Ti2N/AlN(000-1) metal-semiconductor junction; ML-r2SCAN with HSE06 band edges (remark: this method failed a lab check); n-type Schottky barrier height 2.0 eV
PtIn2/AlGaAs2(001) metal-semiconductor junction; ML-r2SCAN with HSE06 band edges (remark: this method failed a lab check); n-type Schottky barrier height 1.1 eV
Ni5Ga3 on Si(110); ML-r2SCAN with HSE06 band edges (remark: this method failed a lab check); n-type Schottky barrier height 0.5 eV
ScNiSi/AlGaAs2(001) metal-semiconductor junction; ML-r2SCAN with HSE06 band edges (remark: this method failed a lab check); n-type Schottky barrier height 0.7 eV